# Learned estimates of DFT results for known or invented materials (not simulated directly)

With ML-HSE06, we obtain for a (01-13)-oriented VBr2 surface [P-3m1] (from the bulk band edges) an ionization energy of 6.4 eV.
With ML-r2SCAN, we obtain for a (0 0 1)-oriented Ba2Lu2O5 surface [C2/m] (from the bulk band edges) an ionization energy of 2.8 eV.
With ML-r2SCAN, we obtain for a (1 0 5)-oriented SnGeO4 surface [I41/a] (from the bulk band edges) an ionization energy of 8.3 eV.
With ML-HSE06, we obtain for a (10-10)-oriented Na2RuO4 surface [P-62m] (from the bulk band edges) an ionization energy of 6.8 eV.
With ML-HSE06, we obtain for the (100) surface of Sr2Nb2O7 [Cmc21] (from the bulk band edges) an ionization energy of 6.5 eV.
Calculations on the (010) surface of HfZrO4 [P-1] (from the bulk band edges) with ML-HSE06 yield an ionization energy of 8.1 eV.
With ML-r²SCAN+U, we obtain for a (1 1 0)-oriented FeGeO3 surface [C2/c] (from the bulk band edges) an ionization energy of 5.5 eV.
With ML-r2SCAN, we obtain for a (0 1 0)-oriented Ba2V2Si5N4O8 surface [P-1] (from the bulk band edges) an ionization energy of 3.0 eV.